Estimates for ideal, clean interfaces

At the ML-estimated r2SCAN+rVV10 level, HfSi2 (010) [Cmcm]/Cu2ZnGeTe4 (001) [I-4] (remark: this method failed a lab check: work of separation) shows a work per unit area to separate the interface into two free surfaces of 2.1 J m⁻².
At the ML-estimated r2SCAN+rVV10 level, SmRh (110) [Pm-3m]/NaCl (110) [Fm-3m] (remark: this method failed a lab check: work of separation) shows a work per unit area to separate the interface into two free surfaces of 0.65 J m⁻².
According to ML-estimated r2SCAN+rVV10, a film of Zn (0001) on α-silicon nitride-structured Si3N4 (10−10) (remark: this method failed its lab check) has a reversible work per unit area to separate the interface into two free surfaces of 1.68 J m⁻².
At the ML-estimated r2SCAN+rVV10 level, I4/mmm In(001) on Fm-3m PrH2(110) shows a work per unit area to separate the interface into two free surfaces of 1.26 J m⁻².